| compound | theory | Gibbs energy of GB segregation [eV] |
|---|---|---|
| I dissolved in Mo at 700 K | ML-r²SCAN | -1.72 |
| Tc dissolved in Al at 750 K | ML-r²SCAN | -0.27 |
| Au in Ta at 600 K | ML-r²SCAN | -0.55 |
| Fe dissolved in Co (hcp) at 650 K | ML-r²SCAN | -0.13 |
| Sn dissolved in Co at 650 K | ML-r²SCAN | -0.64 |
| N dissolved in Co at 550 K | ML-r²SCAN | -0.64 |
| Y dissolved in Ti at 850 K | ML-r²SCAN | -0.25 |
| S dissolved in Ti at 750 K | ML-r²SCAN | -0.48 |
| I in Al at 700 K | ML-r²SCAN | -1.77 |
| Y dissolved in Co at 900 K | ML-r²SCAN | -1.48 |
| As dissolved in Ti at 500 K | ML-r²SCAN | -0.47 |
| Se in Ag at 500 K | ML-r²SCAN | -0.34 |